monoclinic Gd₂Si₂O₇ (C2/m) (temp. 300 K) was studied in ML-DFT-r2SCAN, where its kL (no isotope scattering) equals 6.4 W m⁻¹ K⁻¹. Within ML-DFT-r2SCAN, tetragonal Ag₂MgGeSe₄ (I-4) (temp. 300 K) is found to have a kL (no isotope scattering) of 0.47 W m⁻¹ K⁻¹. monoclinic Sm₂Ti₂O₇ (C2/m) (temp. 300 K) was studied in ML-DFT-r2SCAN, where its kL (no isotope scattering) equals 4.5 W m⁻¹ K⁻¹. CaPdN2 (Pna21) (at 300 K) was studied in ML-DFT-r2SCAN, where its kL (no isotope scattering) equals 6.2 W m⁻¹ K⁻¹. Within ML-DFT-r2SCAN, orthorhombic CsErMgTe₃ (Cmcm) (temperature: 300) is found to have a mean κ_lat at room temperature with no phonon–isotope scattering (r2SCAN phonon BTE) of 0.98 W m⁻¹ K⁻¹. Within ML-r2SCAN+rVV10, Ag2GaAlSe4 (I-4) (at 300 K) is found to have a kL (no isotope scattering) of 0.63 W m⁻¹ K⁻¹. La3Ag3Bi2Ga2 (I213) (temperature: 300) was studied in ML-DFT-r2SCAN, where its mean κ_lat at room temperature with no phonon–isotope scattering (r2SCAN phonon BTE) equals 1.36 W m⁻¹ K⁻¹. monoclinic Cs₃CrF₆ (C2/m) (temp. 300 K) was studied in ML-r2SCAN+U, where its kL (no isotope scattering) equals 0.78 W m⁻¹ K⁻¹. Within ML-DFT-r2SCAN, monoclinic Bi₂ZrO₅ (P2) (temp. 300 K) is found to have a kL (no isotope scattering) of 1.57 W m⁻¹ K⁻¹. Within ML-r2SCAN+U, triclinic ZnV₂(P₂O₇)₂ (P-1) (temp. 300 K) is found to have a kL (no isotope scattering) of 2.53 W m⁻¹ K⁻¹. Within ML-DFT-r2SCAN, Be6SiO8 (Pmn21) (temperature: 300) is found to have a mean κ_lat at room temperature with no phonon–isotope scattering (r2SCAN phonon BTE) of 98 W m⁻¹ K⁻¹. orthorhombic RaZnS₂ (Pnma) (temp. 300 K) was studied in ML-DFT-r2SCAN, where its kL (no isotope scattering) equals 1.26 W m⁻¹ K⁻¹. Within ML-r2SCAN+U, cubic Ba₂MnTeO₆ (Fm-3m) (temp. 300 K) is found to have a kL (no isotope scattering) of 5.6 W m⁻¹ K⁻¹. orthorhombic CsBe₂TiF₈ (Fmmm) (temp. 300 K) was studied in ML-r2SCAN+U, where its kL (no isotope scattering) equals 1.42 W m⁻¹ K⁻¹. Within ML-r2SCAN+U+rVV10, Cs3Fe2I9 (P63/mmc) (at 300 K) is found to have a kL (no isotope scattering) of 0.300 W m⁻¹ K⁻¹. Within ML-DFT-r2SCAN, orthorhombic FeGaN₂ (Pmc2₁) (temp. 300 K) is found to have a kL (no isotope scattering) of 105 W m⁻¹ K⁻¹. monoclinic C₇H₅Cl₆OSb (P2₁/m) (temp. 300 K) was studied in ML-DFT-r2SCAN, where its kL (no isotope scattering) equals 0.66 W m⁻¹ K⁻¹. LiGa4GeSb3 (P-42m) (temperature: 300) was studied in ML-r2SCAN+rVV10, where its mean κ_lat at room temperature with no phonon–isotope scattering (r2SCAN phonon BTE) equals 11.2 W m⁻¹ K⁻¹. In3Br3F8 (C2) (at 300 K) was studied in ML-DFT-r2SCAN, where its kL (no isotope scattering) equals 1.14 W m⁻¹ K⁻¹. LiZr3Co3InBi2 (P3m1) (temperature: 300) was studied in ML-r2SCAN+rVV10, where its mean κ_lat at room temperature with no phonon–isotope scattering (r2SCAN phonon BTE) equals 7.2 W m⁻¹ K⁻¹. Within ML-DFT-r2SCAN, monoclinic CsHf₄O₇N (C2/c) (temp. 300 K) is found to have a kL (no isotope scattering) of 3.8 W m⁻¹ K⁻¹. Within ML-DFT-r2SCAN, triclinic La₃Sc₃C₃Se₂N₆O₄ (P1) (temp. 300 K) is found to have a kL (no isotope scattering) of 2.21 W m⁻¹ K⁻¹. orthorhombic Y₈Al₂In₉N₁₉ (Imma) (temperature: 300) was studied in ML-DFT-r2SCAN, where its mean κ_lat at room temperature with no phonon–isotope scattering (r2SCAN phonon BTE) equals 4.6 W m⁻¹ K⁻¹. Within ML-DFT-r2SCAN, triclinic BeSiN₂ (P1) is found to have a mean κ_lat at room temperature with no phonon–isotope scattering (r2SCAN phonon BTE) of 157 W m⁻¹ K⁻¹. Within ML-DFT-r2SCAN, cubic Sr₄B₆S₁₂Se (I-43m) (temp. 300 K) is found to have a kL (no isotope scattering) of 1.08 W m⁻¹ K⁻¹. Within ML-r2SCAN+rVV10, cubic Hg₃BeTe₄ (P-43m) is found to have a mean κ_lat at room temperature with no phonon–isotope scattering (r2SCAN phonon BTE) of 0.74 W m⁻¹ K⁻¹. Within ML-DFT-r2SCAN, monoclinic BeGeSbP (Cc) (temp. 300 K) is found to have a kL (no isotope scattering) of 37 W m⁻¹ K⁻¹. Fe3Te2Se3S (P21/c) (at 300 K) was studied in ML-DFT-r2SCAN, where its kL (no isotope scattering) equals 10.2 W m⁻¹ K⁻¹. Within ML-DFT-r2SCAN, Sr3Sc3NbSi2O14 (P321) (temperature: 300) is found to have a mean κ_lat at room temperature with no phonon–isotope scattering (r2SCAN phonon BTE) of 1.77 W m⁻¹ K⁻¹. orthorhombic YBiTe₃PbSe₃ (Pnma) (temp. 300 K) was studied in ML-r2SCAN+rVV10, where its kL (no isotope scattering) equals 0.62 W m⁻¹ K⁻¹. monoclinic Eu₂Mg₃Fe₄Si₄O₂₀ (Pm) (temp. 300 K) was studied in ML-r2SCAN+U, where its kL (no isotope scattering) equals 3.7 W m⁻¹ K⁻¹. Sc6SeO12 (R-3) was studied in ML-DFT-r2SCAN, where its mean κ_lat at room temperature with no phonon–isotope scattering (r2SCAN phonon BTE) equals 7.1 W m⁻¹ K⁻¹.